{"compound": "Ra3GeO5", "space_group": "P4/ncc", "method": "ML-DFT (r2SCAN)", "electronic polarisability [Å³ per formula unit]": 19.4}
{"compound": "C12H24FrNaO6", "space_group": "R-3", "method": "ML-hybrid DFT (HSE06)", "electronic polarisability [Å³ per formula unit]": 30.3}
{"compound": "Na2FeF4", "space_group": "I4/mmm", "method": "ML-hybrid DFT (HSE06)", "electronic polarisability [Å³ per formula unit]": 5.82}
{"compound": "Na3NbO4 (sodium orthoniobate)", "space_group": "Pmn21", "method": "ML-hybrid DFT (HSE06)", "electronic polarisability [Å³ per formula unit]": 9.9}